ML-DFT (r2SCAN) gives the (011) CaB2Te4 surface (space group Cccm, No. 66) an ionization energy of 5.31 eV.
ML-DFT (r2SCAN) predicts that the (100) Ca6Hf15Be6N28 surface (space group Cm, No. 8) has an ionization energy of 3.54 eV.